{"compound": "ordered BeTe0.8Se0.2", "space_group": "I-4", "method": "ML-r2SCAN meta-GGA", "electron band mass [m0]": 0.38}
{"compound": "Be in Ta at 550 K", "method": "ML-r2SCAN meta-GGA", "GB segregation free energy [eV]": -1.79}
{"compound": "Sb5Pt6Pb4S20", "space_group": "I41/a", "method": "ML-r2SCAN meta-GGA", "compression modulus [GPa]": 55}
{"compound": "Bi2Te3 (bismuth telluride)", "space_group": "Pnma", "system": "(101) facet, from the bulk band edges", "method": "ML-r2SCAN+rVV10", "ionization potential (IP) [eV]": 5.32}
{"compound": "NaGe30MoS8Se24", "space_group": "Cm", "method": "ML-r2SCAN+rVV10", "enthalpy of formation [eV per atom]": -0.20}
{"compound": "LiLa2Ir4Ge3", "space_group": "P-4m2", "method": "ML-r2SCAN meta-GGA", "compression modulus [GPa]": 145}
{"compound": "Ge3Si13", "space_group": "P1", "system": "Co on Ge's site", "method": "an ML model of the study of a defect (r2SCAN, against HSE06's band edges)", "remark": "further charges may be stable", "formation energy of the defect with the Fermi level at mid-gap, under growth conditions that favour it [eV]": 2.86}
{"compound": "K2PbTa2O7", "space_group": "Imm2", "method": "ML-r2SCAN meta-GGA", "predicted band-gap energy [eV]": 3.05}
{"compound": "Si0.68Y0.2B0.12O1.5N0.22 glass", "method": "ML-r2SCAN+rVV10", "remark": "a learned potential made the glass", "ΔE_f [eV per atom]": -2.81}
{"compound": "LaAg2AlTe4", "space_group": "I-42m", "method": "ML-r2SCAN meta-GGA", "predicted band-gap energy [eV]": 0.64}
{"compound": "K in the Mo matrix (T = 650 K)", "method": "ML-r2SCAN meta-GGA", "GB segregation free energy [eV]": -2.27}
{"compound": "Zr2WO4(NO4)2", "space_group": "Pbcn", "system": "Al incorporated on the Zr sublattice (AlZr)", "method": "ML-HSE06 hybrid DFT", "remark": "further charges may be stable", "(0/−) level relative to the valence band maximum [eV]": 1.16}